Machine-learning estimates, not calculations

A nearest-neighbor pair of interstitial Cu and a V_O vacancy in monoclinic HfO2 was studied in estimated HSE06, where its binding energy (positive if they attract) (v_O(+2) + Cu_i(+2) → v_O–Cu_i(+4)) equals -0.62 eV.